# Output of a DFT surrogate for real and hypothetical materials

With ML-r²SCAN, we obtain for NiCuGe2 in Fm-3m a mean interband ε2 from 800 to 2500 nm of 39.4. With ML-r²SCAN, we obtain for trigonal Sc₂AlPt₂S₄ in P3̄m1 a mean interband ε2 from 800 to 2500 nm of 9.2. Calculations on tetragonal HfTa₄Ru₅ in P4/mmm with ML-r²SCAN yield a mean interband ε2 from 800 to 2500 nm of 31.1. With ML-r²SCAN, we obtain for tetragonal Ni₂As in I4/mcm a mean interband ε2 from 800 to 2500 nm of 31.8. Calculations on Ba2NiRhGa6 in R-3m with ML-r²SCAN yield a mean interband ε2 from 800 to 2500 nm of 37.5. Calculations on orthorhombic TiMoSi₃ in Cmcm with ML-r²SCAN yield a mean interband ε2 from 800 to 2500 nm of 29.3. Calculations on orthorhombic CaMnN₃ in Cmcm with ML-r²SCAN yield a mean interband ε2 from 800 to 2500 nm of 18.6. Calculations on triclinic K₃Sr₂Ga₃CuSn in P1 with ML-r²SCAN yield a mean interband ε2 from 800 to 2500 nm of 16.9. With ML-r²SCAN, we obtain for Ac2Cu4ZnSb3 in P-4m2 a mean interband ε2 from 800 to 2500 nm of 22.2. Calculations on rhombohedral Sc₄NiPd₂Ag in R3̄m with ML-r²SCAN yield a mean interband ε2 from 800 to 2500 nm of 14.5. Calculations on ZrTiSi4 in I4cm with ML-r²SCAN yield a mean interband ε2 from 800 to 2500 nm of 30.0. With ML-r²SCAN, we obtain for tetragonal CePdPtAl₂ in P4/nmm a mean interband ε2 from 800 to 2500 nm of 43.3. With ML-r²SCAN, we obtain for triclinic MnCoAgSn in P1̄ a mean interband ε2 from 800 to 2500 nm of 26.4. Calculations on orthorhombic Zr₅Pb₂Si₂ in Cmce with ML-r²SCAN yield a mean interband ε2 from 800 to 2500 nm of 30.2. With ML-r²SCAN, we obtain for cubic Fe₉Au₇ in Pm3̄m a mean interband ε2 from 800 to 2500 nm of 31.9. With ML-r²SCAN, we obtain for orthorhombic Mg₁₀In₆Sn₉ in Imma a mean interband ε2 from 800 to 2500 nm of 73.1. With ML-r²SCAN, we obtain for tetragonal SrAu₂Sb₂ in I4/mmm a mean interband ε2 from 800 to 2500 nm of 19.6. Calculations on orthorhombic Y₆Ag₅Sn in Immm with ML-r²SCAN yield a mean interband ε2 from 800 to 2500 nm of 28.3. With ML-r²SCAN, we obtain for Mg2Co3Hf in P63/mmc a mean interband ε2 from 800 to 2500 nm of 40.9. Calculations on Ti6RhN2 in P-62m with ML-r²SCAN yield a mean interband ε2 from 800 to 2500 nm of 43.5. Calculations on monoclinic SrNi₂BiAs in P2₁/m with ML-r²SCAN yield a mean interband ε2 from 800 to 2500 nm of 30.6. With ML-r²SCAN, we obtain for tetragonal ZnNiRh₆ in I4/mmm a mean interband ε2 from 800 to 2500 nm of 95.7. Calculations on Ba5CaGa3Ge2 in P-6 with ML-r²SCAN yield a mean interband ε2 from 800 to 2500 nm of 16.1. Calculations on tetragonal Mg₂RuZnC in P4/mmm with ML-r²SCAN yield a mean interband ε2 from 800 to 2500 nm of 22.1.